Estimates for ideal, clean interfaces

1. Ta (110)/CaGa4O7 (100) stack: ML-predicted r²SCAN+rVV10 (remark: this method failed a lab check: work of separation) W_sep 2.95 J/m²
2. P42/mnm Ti2N(111) on P21/c Pd7Se2(001): ML-predicted r²SCAN+rVV10 W_sep 3.78 J/m²
3. FePt (100)/TiO2 (100) (P42/mnm) stack: ML-predicted r²SCAN+rVV10 (remark: this method failed a lab check: work of separation) W_sep 1.37 J/m²
4. Pnma BaCu2Se2(001) on R-3c GaF3(0001): ML-predicted r²SCAN+rVV10 W_sep 1.2 J/m²
5. cubic C (100)/SrSi6N8 (010) stack: ML-predicted r²SCAN+rVV10 W_sep 3.78 J/m²
6. Ni (111)/InAs (100) stack: ML-predicted r²SCAN+rVV10 (remark: this method failed a lab check: work of separation) W_sep 2.21 J/m²
7. Y(0001) on Si-ended Mo5Si3(110) (W5Si3 structure): ML-predicted r²SCAN+rVV10 (remark: this method has passed no lab check, and failed one on pairs that react) W_sep 3.12 J/m²
8. RhTe (10-11)/Bi (0001) stack: ML-predicted r²SCAN+rVV10 W_sep 0.87 J/m²
9. LuRh2 (100)/Nd (0001) stack: ML-predicted r²SCAN+rVV10 W_sep 3.3 J/m²
10. AgMg(110) on TiAl-ended Ti3AlC(001) (antiperovskite structure): ML-predicted r²SCAN+rVV10 (remark: this method has passed no lab check, and failed one on pairs that react) W_sep 2.09 J/m²
11. P63/mmc AgCoO2(0001) on R-3c GaF3(0001): ML-predicted r²SCAN+rVV10 W_sep 1.39 J/m²
12. TaB2 (10-11)/Cu6Sn5 (001) stack: ML-predicted r²SCAN+rVV10 W_sep 2.05 J/m²
13. I4/mcm Ta2Ni(211) on P-4m2 InGaSb2(100) [zincblende (110)]: ML-predicted r²SCAN+rVV10 (remark: this method failed a lab check: work of separation) W_sep 2.56 J/m²
14. InSb (100)/Ba2PbO4 (001) stack: ML-predicted r²SCAN+rVV10 W_sep 0.77 J/m²
15. Ra (110)/AlN (11-20) stack: ML-predicted r²SCAN+rVV10 (remark: this method failed a lab check: work of separation) W_sep 0.9 J/m²
16. Cmcm SrSn(111) on I-42m V3S(110): ML-predicted r²SCAN+rVV10 W_sep 1.46 J/m²